Values estimated by a neural network for real and hypothetical materials.

Compound, Symmetry, Theory, Electron effective mass [m_e]
willemite (zinc orthosilicate), -, ML-DFT-r2SCAN, 0.39
orthorhombic Ca₅Mn₃H₄Br₂₄, "Iba2, no. 45", ML-r2SCAN+U+rVV10, 6.8
hexagonal Mg₂Sn₃O₈, "P6₃mc, no. 186", "ML-HSE06 with spin-orbit coupling where it matters, over all directions", 0.32
orthorhombic AuPSe, "Pca2₁, no. 29", ML-r2SCAN+rVV10, 0.33